# Approximate values from a learned model for real and hypothetical materials

At the ML-r2SCAN+rVV10 level, As9H7NO4 (space group P2_1) shows a splitting of the top two valence bands of 0.006 eV.